Surrogate-model predictions

Q: What does estimated DFT-HSE06 give for the Ge_Mg–Ti_Mg center in periclase (magnesium monoxide)?
A: The binding energy E_b for (Ge_Mg–Ti_Mg)¹⁻ from Ge_Mg¹⁻ + Ti_Mg⁰ (> 0 is attractive) is 0.63 eV.

Q: What does surrogate DFT-HSE06 give for the Sn_Zn–Y_Zn center in wurtzite zinc monoxide in P63mc, #186?
A: The binding energy E_b for (Sn_Zn–Y_Zn)³⁺ from Sn_Zn²⁺ + Y_Zn¹⁺ (> 0 is attractive) is -0.84 eV.

Q: What does ML-estimated DFT-HSE06 give for Va_B-mediated Ba_B diffusion in boron nitride (BN) in F-43m, #216 (zinc-blende, -4 charge state)?
A: The migration barrier is 3.88 eV.

Q: What does ML-estimated DFT-HSE06 give for the I_N–O_i center in β-trisilicon tetranitride (remark: shallow levels aren't counted)?
A: The trap level E_t − E_v (2+/0) is 1.07 eV.